{"formula": "trigonal KHf₂Zr₆As₄Te₈", "sg": "P-3m1", "xc": "ML-r2SCAN", "shear modulus [GPa]": 20.4}
{"formula": "hexagonal HoRe₃Pd₂", "sg": "P6/mmm", "xc": "ML-r2SCAN", "shear modulus [GPa]": 80}
{"formula": "rhombohedral NiZrO₃", "sg": "R-3", "xc": "ML-r²SCAN+U", "shear modulus [GPa]": 73}
{"formula": "orthorhombic Li₅Mg₂Ge₆As₁₁", "sg": "Pbcn", "xc": "ML-r²SCAN+rVV10", "shear modulus [GPa]": 25.2}